Estimates, from a fitted model

Table. ML-estimated c-axis lattice constant [Å].
intermetallic YbRu₂Sn [No. 139] = 6.38
Al2Fe4CoP [I4/mcm] = 9.31
holmium vanadium oxide (Ho₁.₇V₀.₃O₃) [No. 167] = 10.55
LaB₂Pt₂ [No. 127] = 6.73
sodium magnesium fluoride (Na₂MgF₄) [No. 139] = 10.95
silver lithium copper phosphide (Ag₀.₇Li₁.₃CuP) [No. 194] = 9.87
sodium silver telluride (NaAgTe) [No. 129] = 6.05
strontium barium silver antimonide (Sr₀.₉Ba₀.₁AgSb) [No. 189] = 8.34
Cs₂Hf₃SiTe₉ [No. 176] = 8.56
NbSe₁.₅S₀.₅ [No. 194] = 14.77
scandium beryllium sulfide (Sc₂BeS₄) [No. 82] = 10.65
MnHg(SeWN)₄ [No. 82] = 9.91
RbSrAl3N4 [I41/a] = 9.76